## Mg₃Ge₂O₇ [I4/mmm], temperature: 300
ML-r2SCAN results
average LTC at 300 K excluding isotope scattering, from r2SCAN Boltzmann transport calculations: 9.8 W/mK

## amorphous Fe69B21Si10 oxide
ML-r²SCAN+rVV10 results
remark: a learned potential made the glass
ΔE_f: -2.29 eV atom⁻¹

## Ca₂ZnTaO₅F [Pc]
ML-r2SCAN results
static dielectric constant: 21.3

## ML hafnium diselenide/nickel disilicide (110)
ML-r²SCAN+rVV10 results
unrelaxed W_sep: 0.36 J/m²